Task: estimate the ML-r²SCAN+rVV10 with HSE06 band edges result for Ag on Sr's site in Sr4SbAsO (I4mm) (in the growth that favours it most) (remark: further charges may be stable).
Answer: formation energy (EF = Eg/2) 1.0 eV

Task: estimate the ML-r²SCAN with HSE06 band edges result for zirconium substituting for indium in Cu2InAlS4 (I-42m) (growth conditions most conducive to defect formation) (remark: further charges may be stable).
Answer: formation energy (EF = Eg/2) 1.0 eV

Q: What does ML-r²SCAN with HSE06 band edges give for a native zirconium interstitial in ThZrO4 (P2_1) (growth conditions most conducive to defect formation) (remark: further charges may be stable)?
A: The formation energy (EF = Eg/2) is 0.8 eV.

Task: estimate the ML-r²SCAN+rVV10 with HSE06 band edges result for zirconium substituting for scandium in YSc2In3Se6 (C2/m) (growth conditions most conducive to defect formation) (remark: further charges may be stable).
Answer: formation energy (EF = Eg/2) 0.5 eV

Q: What does an ML model of the study of a defect (r²SCAN, against HSE06's band edges) give for hydrogen at an interstitial site in ordered Hg0.2Cd0.8S (R3m) (remark: further charges may be stable)?
A: The defect formation energy for a midgap Fermi level, minimized over the allowed atomic chemical potentials is 0.9 eV.

Q: What does ML-r²SCAN with HSE06 band edges give for bromine substituting for selenium in AgAlSe2 (I-42d) (growth conditions most conducive to defect formation) (remark: further charges may be stable)?
A: The formation energy (EF = Eg/2) is 0.9 eV.

Q: What does an ML model of the study of a defect (r²SCAN, against HSE06's band edges) give for palladium substituting for titanium in TiO2 (Pbca) (remark: further charges may be stable)?
A: The defect formation energy for a midgap Fermi level, minimized over the allowed atomic chemical potentials is 1.2 eV.

Task: estimate the ML model of the study of a defect (r²SCAN+rVV10, against HSE06's band edges) result for interstitial H in NaAg4F5 (I4/m) (remark: further charges may be stable).
Answer: defect formation energy for a midgap Fermi level, minimized over the allowed atomic chemical potentials 0.6 eV

Q: What does an ML model of the study of a defect (r²SCAN, against HSE06's band edges) give for a native scandium interstitial in ordered Sc0.25In0.75N (Cm) (remark: further charges may be stable)?
A: The defect formation energy for a midgap Fermi level, minimized over the allowed atomic chemical potentials is 2.0 eV.

Q: What does ML-r²SCAN with HSE06 band edges give for a silver antisite on the bismuth site in YAg2Bi3Te3O4 (P2_1/c) (growth conditions most conducive to defect formation) (remark: further charges may be stable)?
A: The formation energy (EF = Eg/2) is 0.3 eV.

Task: estimate the ML-r²SCAN+rVV10 with HSE06 band edges result for a vacant sulfur site in Mg4FeS5 (R-3m) (growth conditions most conducive to defect formation) (remark: further charges may be stable).
Answer: formation energy (EF = Eg/2) 2.3 eV

Task: estimate the ML-r²SCAN+rVV10 with HSE06 band edges result for phosphorus substituting for silicon in SiSe2 (Ibam) (growth conditions most conducive to defect formation) (remark: further charges may be stable).
Answer: formation energy (EF = Eg/2) 0.9 eV

Task: estimate the ML-r²SCAN with HSE06 band edges result for erbium substituting for strontium in Sr3Y2O6 (P4_122) (growth conditions most conducive to defect formation) (remark: further charges may be stable).
Answer: formation energy (EF = Eg/2) -1.3 eV

Task: estimate the ML-r²SCAN with HSE06 band edges result for phosphorus at a substitutional site in Si (P6_3/mmc) (growth conditions most conducive to defect formation) (remark: further charges may be stable).
Answer: formation energy (EF = Eg/2) 0.4 eV

Task: estimate the ML-r²SCAN+rVV10 with HSE06 band edges result for Sr on Hg's site in HgCd3Se4 (Pmn21) (in the growth that favours it most) (remark: further charges may be stable).
Answer: formation energy (EF = Eg/2) 1.0 eV

Task: estimate the ML-r²SCAN with HSE06 band edges result for Mn on W's site in Ba4Ru2WO12 (R3m) (in the growth that favours it most) (remark: further charges may be stable).
Answer: formation energy (EF = Eg/2) 1.0 eV

Q: What does ML-r²SCAN with HSE06 band edges give for Pd on Ga's site in Ga3AlO6 (R-3) (in the growth that favours it most) (remark: further charges may be stable)?
A: The formation energy (EF = Eg/2) is 1.4 eV.

Task: estimate the ML-r²SCAN with HSE06 band edges result for a vacant oxygen site in CsK2AlO3 (C2/m) (growth conditions most conducive to defect formation) (remark: further charges may be stable).
Answer: formation energy (EF = Eg/2) 0.9 eV

Task: estimate the ML-r²SCAN with HSE06 band edges result for antimony substituting for tellurium in CsSiTe2 (C2/m) (growth conditions most conducive to defect formation) (remark: further charges may be stable).
Answer: formation energy (EF = Eg/2) 1.1 eV

Q: What does ML-r²SCAN+rVV10 with HSE06 band edges give for hydrogen at an interstitial site in ordered GeTe0.5Se0.5 (Pm) (growth conditions most conducive to defect formation) (remark: further charges may be stable)?
A: The formation energy (EF = Eg/2) is 1.4 eV.

Task: estimate the ML-r²SCAN with HSE06 band edges result for Sn on Te's site in TeSeO4 (Cc) (in the growth that favours it most) (remark: further charges may be stable).
Answer: formation energy (EF = Eg/2) 1.5 eV

Task: estimate the ML-r²SCAN with HSE06 band edges result for a vacant lithium site in LiVO2F2 (P2_1) (growth conditions most conducive to defect formation) (remark: further charges may be stable).
Answer: formation energy (EF = Eg/2) 1.5 eV

Q: What does ML-r²SCAN+rVV10 with HSE06 band edges give for tin substituting for lanthanum in ordered La2Se1.5S1.5 (Pmc2_1) (growth conditions most conducive to defect formation) (remark: further charges may be stable)?
A: The formation energy (EF = Eg/2) is 1.0 eV.

Task: estimate the ML-r²SCAN+rVV10 with HSE06 band edges result for a vacant magnesium site in Mg7Be6Zn5S18 (R3m) (growth conditions most conducive to defect formation) (remark: further charges may be stable).
Answer: formation energy (EF = Eg/2) 0.7 eV